# A fitted model's guesses for possibly hypothetical materials (not calculations)

ML-r2SCAN run on non-crystalline Si₁₈.₅Al₁₃.₇Y₄.₈O₅₉.₉N₃.₂ (remark: a learned potential made the glass) finished: predicted E_gap (incl. tail states) = 4.09 eV
ML-r²SCAN+D3 run on non-crystalline Te-Ge-As-S (31 at.% Ge, 22 at.% As and 8 at.% S, balance Te) (remark: a learned potential made the glass) finished: predicted band gap excluding tail states = 1.06 eV
ML-r²SCAN+D3 run on amorphous Si12Ge9Sb12S55Se12 (remark: a learned potential made the glass) finished: predicted band gap excluding tail states = 2.28 eV
ML-r²SCAN+D3 run on non-crystalline Sb-Ge-Se (27 at.% Ge and 27 at.% Se, balance Sb) (remark: a learned potential made the glass) finished: predicted band gap excluding tail states = 1.06 eV